Machine-learning estimates, not calculations

Calculations on a complex of Ca occupying one Mg site and a vacancy left by a missing O atom at nearest-neighbour separation in periclase (MgO) with ML-predicted HSE06 yield a binding energy (positive if they attract) (Ca_Mg(0) + v_O(0) → Ca_Mg–v_O(0)) of 0.1 eV.

With ML-predicted r2SCAN, we obtain for the +3 state of P atom at an interstitial site in Cu2O [Pn-3m] (cuprite) a migration energy of 0.95 eV.

With estimated HSE06, we obtain for a complex of an interstitial vanadium atom and S on a lattice site in C [Fd-3m, no. 227] (remark: shallow levels aren't counted) a (2+/3+) charge transition level above the VBM of 0.62 eV.

With surrogate HSE06, we obtain for the nearest-neighbour pair of one La atom in place of a host Hf atom and the Hf monovacancy in polar orthorhombic HfO2 (remark: shallow levels aren't counted) a ε(-3/-5) − E_V of 2.27 eV.